Machine-learning estimates, not calculations

With surrogate HSE06, we obtain for a nearest-neighbor pair of a nitrogen atom at an interstitial site and gallium in place of one aluminum atom in α-Al2O3 (space group R-3c) (remark: shallow levels aren't counted) a transition level above valence band (-1/-3) of 7.72 eV.